Within ML-r2SCAN, Te5Ag in Cmmm is found to have a largest principal plasma frequency of 6.74 eV.